Estimates, from a fitted model

# ML-estimated melting temperature [kelvin]; ML-estimated Youngs modulus [GPa]; ML-estimated thermal conductivity κ [W m⁻¹ K⁻¹]; ML-estimated highest phonon frequency [cm^-1]; ML-estimated Debye temperature [K]
Yb<sub>26</sub>Mn<sub>8</sub>In<sub>9</sub> 1037 58 1.21 173 179
Eu7Mn3 893 28.3 1.32 154 142
RbNiI<sub>3</sub>Br<sub>6</sub> 463 14.1 0.50 258 108
Li<sub>4</sub>H<sub>4</sub>Ir 894 82 19.6 1290 462
KCaCl<sub>3</sub> 968 30.7 1.88 266 253
CaTl2 964 47.9 22.8 149 164
Lu<sub>26</sub>Co<sub>8</sub>La<sub>9</sub> [#127] 1108 59 1.00 175 166
PbSe<sub>3</sub> 895 35.2 0.88 256 153